Properties predicted by machine learning for real and hypothetical materials:

crystal & symmetry & system & method & remark & result \\
\hline
Bi$_{3}$Ga$_{5}$O$_{12}$ & Ia-3d & Mg incorporated on the Ga sublattice, in the growth that favours it most & ML-r²SCAN with HSE06 band edges & further charges may be stable & energy of defect formation with the Fermi level at the gap centre -0.63 eV \\
Na$_{4}$(SO$_{4}$)Te & P2$_{1}$3 & neutral vacancy on the O sublattice, O-rich & ML-r2SCAN & - & defect formation enthalpy ΔH$_{f}$ 3.60 eV \\
(011) CaNiIn surface & Pnma & - & ML-RPBE & - & H adsorption energy (RPBE) -0.49 eV \\
Ba$_{3}$YCr$_{2}$O$_{8}$ & P1 & - & ML-r²SCAN+U and HSE06 & - & low-frequency dielectric constant 20.4 \\
Sr$_{4}$AgHgGeSb & P-3m1 & neutral vacancy on the Ag sublattice, Ag-rich & ML-r2SCAN & - & defect formation enthalpy ΔH$_{f}$ 0.22 eV \\
Sc$_{4}$Rh$_{5}$Zn & P4/mmm & - & ML-r2SCAN & - & bulk modulus K 158 GPa \\
BiSbTe$_{3}$ & R3m & - & ML-r²SCAN+rVV10 & - & bulk modulus K 30.3 GPa \\
TaB$_{2}$/Si(111) interface, with Se segregated at the interface & - & - & ML-r2SCAN & - & interfacial energy γ 1.09 J m⁻² \\
B$_{12}$H$_{16}$N$_{4}$O$_{6}$S & P2$_{1}$ & - & ML-r²SCAN+rVV10 & - & electron effective mass 6.2 m0 \\
TmAlIn3Au & I4mm & - & ML-r2SCAN & 4f levels left out & estimated band gap E$_{g}$ 0.00 eV \\
Pt(111) (Fm-3m)/KDyS$_{2}$(0001) (R-3m) interface & - & - & ML-r²SCAN+rVV10 with HSE06 band edges & this method failed a lab check; 4f levels left out & n-type Schottky barrier height 2.95 eV \\
Cs2SnGeS4 & P-1 & - & ML-r2SCAN & - & electronic part of the relative permittivity at the r²SCAN level 4.31 \\